Estimated by a model fitted to DFT

When Pm-3m LuPd(100) on Cmcm ZrGe2(021) is calculated with estimated r2SCAN+rVV10, the work of separation is 2.92 J/m².
We ran estimated r2SCAN+rVV10 on tetragonal TlInTe$_{2}$(100) with a hexagonal Ru(0001) overlayer (remark: this method failed a lab check: work of separation) and found that its work of separation is 1.58 J/m².